Crystal	Symmetry	Method	Result
IrAgZn2	P4/mmm	ML-DFT (r2SCAN)	ε_2 at 1 eV excluding the intraband (Drude) term 19.9
Y2Ba2O5	C2/m	ML-DFT (r2SCAN)	S-wave velocity V_S 2.87 km/s
PtV11	Immm	ML-DFT (r2SCAN)	wavelength of the dip in reflectivity 446 nm
SnNi2SiAs4	I-4	ML-DFT (r2SCAN)	density of states at the Fermi level 0.319 per eV per atom
LuSc3Bi2O9	Pmm2	ML-hybrid DFT (HSE06)	R (below E_g) 0.132
NbCa3NaO6	R-3c	ML-DFT (r2SCAN)	mean vibrational frequency 311 1/cm
Ca2GaFe	Pmma	ML-DFT (r2SCAN)	CIELAB lightness L* 78.6
GaIn7Se12	P1	ML-hybrid DFT (HSE06)	predicted min. direct gap 1.74 eV
Ca3ZnGa	P1	ML-DFT (r2SCAN)	product of resistivity and mean free path 32.1 ×10⁻¹⁶ Ω m²
Ag2FeTa	P4/mmm	ML-DFT (r2SCAN)	R(633 nm) 62.5 %
As2Sn3Se6	R-3m	ML-r2SCAN+rVV10 shifted to the HSE06 gap	direct-transition absorption onset at α = 10 × 10⁴ cm⁻¹ 0.88 eV
In3Ni6Mg	P21/m	ML-DFT (r2SCAN)	maximum Drude plasma frequency 4.42 eV
Na9Be3Fe11O24	R3	ML-hybrid DFT (HSE06)	predicted min. direct gap 3.49 eV
PdCo2Sc4Si	R-3m	ML-DFT (r2SCAN)	C11 193 GPa
BaNiClO6	P312	ML-r2SCAN+U	net magnetization 0.071 μ_B/atom
Lu2BaS4	Pnma	ML-DFT (r2SCAN)	longitudinal speed of sound 4.53 km/s